Estimated by a model fitted to DFT

C (Fd-3m, No. 227), substitutional nickel paired with substitutional phosphorus (Ni_C–P_C); ML-predicted HSE06 hybrid DFT; binding energy for Ni_C[-] + P_C[+] → (Ni_C-P_C)[0] (isolated defects minus complex): 1.14 eV
monoclinic ZrO2 (P21/c), Cl on O's site next to interstitial Ni; ML-predicted HSE06 hybrid DFT; binding energy for Cl_O[-] + Ni_i[-] → (Cl_O-Ni_i)[2-] (isolated defects minus complex): 0.75 eV